README: all listed values are machine-learned estimates of what the stated method would give and should not be cited as calculations or measurements. Some random noise has been added.

Estimated pair binding energy (energy of the isolated neutral defects minus that of the neutral pair) for one Cu atom in an interstitial position and a single Cr interstitial in adjacent positions in the tetragonal SrTiO3 lattice (ML-predicted HSE06): 0.20 eV.
The ML-predicted r2SCAN+rVV10 data give the relaxed adhesion energy (work per area to split the interface, minimized over which surface keeps the impurity) for Ag(111) on α-MoB-type MoB(112) with 3.5e14 Cl atoms per square centimetre trapped beneath the film (remark: this method has passed no lab check, and failed one on pairs that react) as 1.2 J/m².
For Co occupying one Si site immediately neighbouring an extra B atom between lattice sites in 4H-SiC, the pair binding energy (energy of the isolated neutral defects minus that of the neutral pair) at the ML-predicted HSE06 level of theory is about 4.77 eV.
Checked the ML-predicted r2SCAN+rVV10 film-substrate work of separation (including relaxation, with the impurity remaining on the surface where it is more stable) for Co(0001) on wolframite-type MgWO4(010) with S at a dose of 5.8e14 cm^-2 where the two meet (remark: this method failed a lab check: a work of adhesion's change between two substrates) and got 0.3 J/m².
Estimated defect-pair binding energy for silicon with a substitutional N atom sitting right next to a single Re atom replacing Si (remark: all defects neutral) (ML-predicted HSE06): 2.0 eV.
For a substitutional Zn atom at the interface between TaGe2 and Si(001) (remark: an idealized interface), ML-predicted r2SCAN gives the interfacial segregation energy (energy at the preferred interface site, taking the semiconductor interior as zero) as about -1.70 eV.
Density functional theory with ML-predicted HSE06 puts the pairwise binding energy for the nearest-neighbour configuration of one Cl atom in place of a host P atom and an interstitial Ru atom in GaP (F-43m) (remark: all defects neutral) at 0.9 eV.
Here the work of separation (relaxed separated slabs minus the joined interface, per unit area, with the impurity on its preferred side) for Cu(001)/B-ended aluminium diboride-type TaB2(0001) with 8.3e14 atoms/cm² of Ti between film and substrate (remark: not checked against measurements) is given by ML-predicted r2SCAN as 3.0 J/m2.
For a single In3SnV defect in germanium (remark: all defects neutral), the overall binding energy expected from ML-predicted HSE06 is 3.41 eV.
